# Machine-learning estimates for possibly hypothetical materials (not calculations)

| Formula | Theory | Remark | Angle of contact [°] |
|---|---|---|---|
| Y(0001)/GeO₂(110) (rutile structure) | ML-r²SCAN+rVV10 | this method failed a lab check | 5 |
| Al(001)/Sr-terminated SrZrO₃(101) (orthorhombic perovskite type) | ML-r²SCAN+rVV10 | this method failed a lab check | 93 |
| Sr(001) on Al2O3(11−20) (corundum structure) | ML-r²SCAN+rVV10 | this method failed a lab check | 6 |
| Au(111) on NiSi(111) (MnP structure) | ML-r²SCAN+rVV10 | this method failed a lab check | 10 |
| NiAl(110)/LiNbO₃(112̄0) (lithium niobate type) | ML-r²SCAN+rVV10 | this method failed a lab check | 117 |
| Ni(111)/ZnTiO₃(101̄4) (ilmenite type) | ML-r²SCAN+rVV10 | this method failed a lab check | 113 |
| Ti(0001) on KBr(110) (rock salt structure) | ML-r²SCAN+rVV10 | this method failed a lab check | 135 |
| Ni(001)/CeO₂(110) (fluorite type) | ML-r²SCAN+rVV10 | this method failed a lab check | 107 |